Machine-learning estimates, not calculations

| compound | theory | remark | work of separation (WoS) [J m⁻²] |
|---|---|---|---|
| cubic LaPt2(110)/orthorhombic CsS(011) interface | ML-estimated r2SCAN+rVV10 | this method failed a lab check: work of separation | 0.89 |
| AlB2-type YSi2(10-10)/cubic BaSnO3(100) interface | ML-estimated r2SCAN+rVV10 | this method failed a lab check: work of separation | 1.52 |
| I4/m Ti5Te4(110) on P6/mmm SrAg5(10-10) | ML-estimated r2SCAN+rVV10 | - | 1.02 |
| rock-salt HoN(100)/trirutile MgSb2O6(100) interface | ML-estimated r2SCAN+rVV10 | - | 1.44 |